Estimates from a network trained on simulations (not first-principles results)

We ran ML-r²SCAN on hexagonal SmPd2Al3 (No. 191) and found that its unscreened plasma frequency is 5.24 eV.

When Ca2Bi6Mo15O48 (Pcca) (temperature: 300) is calculated with ML-r²SCAN, the average lattice thermal conductivity κL at 300 K without isotope scattering (Boltzmann transport equation, r2SCAN) is 2.18 W/m·K.

We ran ML-r2SCAN+rVV10 with HSE06 band edges on RbTbS2(10-14) on a LaFeO3(110) substrate (remark: 4f levels left out) and found that its valence band offset of RbTbS2 with respect to LaFeO3 is 1.27 eV.

When the (001) surface of Na3Li2HfMoN5 (I4) (from the bulk band edges) is calculated with ML-r²SCAN, the ionization potential (IP) is 2.55 eV.

When CaTl2Cl4 (Pbam) is calculated with ML-r²SCAN, the modulus of rigidity (G) is 7.1 GPa.

We ran ML-r²SCAN on C3HI2NS (P21/c) and found that its conduction-band effective mass is 3.3 m_e.

We ran ML-r²SCAN on a cubic Ba2YHfO6(1 1 0) slab (No. 225) and found that its surface energy is 1.08 J/m².

We ran ML-r2SCAN with HSE06 band edges on the V(O) defect in monoclinic Ba2TiO4 (in the growth that favours it most) (remark: further charges may be stable) and found that its defect formation energy E^f for a mid-gap Fermi level is -0.89 eV.